Estimates for ideal, clean interfaces

ML-estimated r²SCAN+rVV10 predicts that Os(0001) on GaN(11−20) (wurtzite structure) (remark: this method failed its lab check) has a work of separation of 2.56 J/m².
ML-estimated r²SCAN+rVV10 predicts that AgMg(110) on YB-ended YB₂(112̄1) (remark: this method has passed no lab check, and failed one on pairs that react) has a work of separation of 1.94 J/m².
ML-estimated r²SCAN+rVV10 gives a film of AlGaAs₂(100) [zincblende (110)] on MgSe(100) a work of separation of 0.71 J/m².
ML-estimated r²SCAN+rVV10 gives a film of tetragonal YSi₂(101) on CuSe₂(010) a work of separation of 2.15 J/m².
ML-estimated r²SCAN+rVV10 gives a film of SrPd₂(111) on Ta₅Si₃(101) a work of separation of 2.8 J/m².
ML-estimated r²SCAN+rVV10 predicts that I41/amd Sn(100) on P-4m2 AlGaAs2(100) [zincblende (110)] (remark: this method failed a lab check: work of separation) has a work of separation of 0.82 J/m².
ML-estimated r²SCAN+rVV10 predicts that K(110) on α-cristobalite-structured SiO₂(101) (remark: this method failed a lab check: a work of adhesion's change between two substrates) has a work of separation of 0.37 J/m².
ML-estimated r²SCAN+rVV10 predicts that Na(110) on Li3PO4(010) (lithiophosphate structure) (remark: this method failed a lab check: a work of adhesion's change between two substrates) has a work of separation of 0.37 J/m².
ML-estimated r²SCAN+rVV10 gives a film of YOF(0001) on HgF₂(100) a work of separation of 1.01 J/m².
ML-estimated r²SCAN+rVV10 gives a film of Pd₃S(001) on MoC(101̄0) a work of separation of 3.23 J/m².
ML-estimated r²SCAN+rVV10 predicts that a film of Sr₂TiO₄(110) on CdBr₂(0001) has a work of separation of 0.28 J/m².
ML-estimated r²SCAN+rVV10 gives Li(110) on TiO2-ended SrTiO3(001) (cubic perovskite structure) (remark: this method failed a lab check: a work of adhesion's change between two substrates) a work of separation of 2 J/m².